Machine-learning estimates, not calculations

When V3B4(001) (Immm) with a PrHg(100) (Pm-3m) overlayer is calculated with ML-predicted r2SCAN+rVV10, the work of separation is 3.06 J/m².